Estimates for ideal, clean interfaces

Q: What does ML-predicted r2SCAN+rVV10 give for cubic YB6(110)/monoclinic Cu2SiS3(010) (remark: this method failed a lab check: work of separation)?
A: The interface separation energy is 1.46 J m-2.

Q: What does ML-predicted r2SCAN+rVV10 give for orthorhombic PtSi(101)/hexagonal CdSe(10-10) (remark: this method failed a lab check: work of separation)?
A: The interface separation energy is 1 J m-2.